Predictions of a model fitted to DFT for materials that may not exist (not first-principles results).

| Crystal | Symmetry | Method | Unscreened plasma frequency [eV] |
|---|---|---|---|
| ordered TiGe0.25Si1.75 | P-1 | ML-r2SCAN | 2.9 |